Estimates only: a machine-learned model predicted what each named method would give, and no value below is a calculation or measurement. Some random noise has been added.

The entry for Pd in an interstitial position adjacent to Nb in an interstitial position in Si-I records the ML-estimated HSE06 association energy (neutral pair from neutral constituents, positive if bound) as about 1.0 eV.
ML-estimated r²SCAN puts the work of separation after relaxation for W(110) in contact with Ti$_2$N(111) across an interface containing 5.2e14 atoms/cm² of titanium (remark: not checked against measurements) at about 2.23 J m⁻².
If you need the binding energy (positive if they attract) (between neutral defects) for a vacancy of La next to Br on O's site in rhombohedral LaAlO3 (R-3c), ML-estimated HSE06 gives about 6.2 eV.
The short answer is that the ML-estimated HSE06 binding energy (positive if they attract) (between neutral defects) for Sr on Ge's site next to interstitial F in alpha-quartz GeO2 (P3121) is 2.3 eV.
Evaluating the interfacial work of separation for the Bi(0001)/MgB-ended MgB$_2$(10$\bar{1}$4) stack with 11.7 atoms of carbon per square nanometre between the layers (remark: not checked against measurements) with ML-estimated r²SCAN gives 0.22 J m⁻².
ML-estimated HSE06 puts the pairing energy (energy cost of separating the pair) for neutral pair from neutral constituents for a complex of a substitutional bismuth impurity and manganese in an interstitial position (Bi_{Si}–Mn_{i}) in elemental silicon (Si) at about 0.1 eV.
Based on ML-estimated r²SCAN, the dopant segregation energy (positive if the dopant prefers the semiconductor interior to every interface site) for the Cl_i defect at the interface between a-Zr$_{0.9}$Y$_{0.1}$O$_{1.95}$ and Si(100) (remark: an idealized interface; a learned potential made the glass) is estimated at -2.6 eV.
